# Surrogate-model predictions for materials that may not exist (not calculations)

Task: estimate the ML-HSE06 result for the (010) surface of MgP₂ (magnesium phosphide) (Pna2₁) (from the bulk band edges).
Answer: ionization energy 5.19 eV

Task: estimate the ML-r2SCAN+rVV10 with HSE06 band edges result for the LiC(101)/BAs(110) heterointerface.
Answer: valence offset (film less substrate) -2.46 eV

Q: What does ML-r2SCAN give for the (001) surface of TmTaN₂ (thulium tantalum nitride) (P4/mmm)?
A: The surface energy is 1.44 J/m2.

Q: What does ML-HSE06 give for the (010) surface of K₇NaH₈F₁₆ (C2/c) (from the bulk band edges)?
A: The ionization energy is 9.12 eV.